Estimates, from a fitted model

# ML-estimated linear thermal expansion coefficient [ppm/K]
Hf1.97Nb0.03InC: 7.7
Al2SeO5: 12.8
Zn0.01Mg0.99SeO5H2 (space group No. 15): 15.7
LaMn3CrCu3O9: 10.1
MoCr2Ba3O9: 10.1
Ti0.0609Ta0.8091B2: 6.6
Ag0.9Ge0.1: 21.0
Sb3O4Br: 18.0
NBr (space group I4/mmm): 41.5
Y0.7Rh0.3F3: 14.1
Zn0.08Ni0.92O: 11.3
Nb0.99Ta0.01: 7.4
Pt0.85Rh0.15 (space group Fm-3m): 9.1
V0.95Hf0.05C0.87: 8.0
Bi0.8Ir3.2PdSe4O12: 9.3
EuHfInGa: 14.5